crystal; theory; remark; electron injection barrier [eV]
silver(110)/1L-SnSe₂ contact; ML-r²SCAN+rVV10 with HSE06 band edges; this method failed a lab check; 0.02